Calculated results with some random noise added

We ran approximate HSE06 on Mg on Hf's site next to interstitial Cu in monoclinic HfO2 (P21/c) and found that its Eb (energy cost of separating the pair) for Mg(Hf)′′ + Cu(i)′ → (Mg(Hf)–Cu(i))′′′ is -0.15 eV.